Note: every value here is a machine-learned estimate of the named method's result; none was calculated or measured. Some random noise has been added.

Checked the ML-r2SCAN meta-GGA minimum segregation energy (interface minus semiconductor interior, at the most favourable site) for interstitial O at the interface that SiGe (100) forms with a-Si0.6Ca0.4O1.16N0.29 (remark: an idealized interface; a learned potential made the glass) and got -0.2 eV.
The ML-r2SCAN meta-GGA relaxed work of separation (cost per unit area of detaching the film, with the impurity on the more favourable face) for Ag (001) in contact with IrO2 (101) across an interface containing 13.3 atoms/nm² of Cr (remark: not checked against measurements) is 2.10 J m⁻².
Result for the Bi (0001)/Mo2C (111) junction incorporating 2.7 Cr atoms per square nanometre (remark: this method has passed no lab check, and failed one on pairs that react), ML-r2SCAN+rVV10 level, relaxed work of adhesion: 2.3 J m⁻².
We consider rhenium on the zirconium site complexed with niobium in an interstitial position (Re_Zr–Nb_i) in zircon (ZrSiO4), for which the ML-HSE06 hybrid DFT association energy (neutral defects, positive means attraction) is about 6.63 eV.
Going by ML-HSE06 hybrid DFT, the E_b (energy released on pairing) for neutral defects for a defect pair of an interstitial sulfur atom and hafnium-site strontium in ferroelectric orthorhombic hafnium oxide should be 1.99 eV.
Property: E$_{bind}$ (neutral defects, positive if bound); system: the oxygen-rhenium pair (O$_\text{Ge}$–Re$_\text{Ge}$) in germanium (Ge); ML-HSE06 hybrid DFT value: 2.3 eV.
ML-HSE06 hybrid DFT association energy for neutral defects (positive = bound) for Mg on Si's site next to Te on O's site in α-quartz SiO2 (P3221): 4.0 eV.
In the ML-r2SCAN meta-GGA description of the Al3Sc (111)/α-cristobalite-type SiO2 (001) boundary decorated with a sheet density of 5.6e14 B atoms per cm² (remark: not checked against measurements), the relaxed work of separation (impurity left on the energetically preferred surface) is 1.2 J m⁻².
For a Nb substitutional on Ge adjacent to a Sn substitutional on Ge in zinc-blende SiGe (compositionally ordered alloy), the ML-HSE06 hybrid DFT binding energy (positive if they attract) (between neutral defects) is about 0.04 eV.
This section concerns the Cu_i–v_O pair in magnesium monoxide (MgO), whose E_bind for neutral pair from neutral constituents (positive = bound) in ML-HSE06 hybrid DFT is 4.92 eV.
The sequential binding energy (energy with which the preformed neutral cluster holds one further neutral interstitial) for Na at an interstitial site held at a complex of one vacancy and one P on adjoining lattice sites in α-Ge, according to ML-HSE06 hybrid DFT, is 1.8 eV.
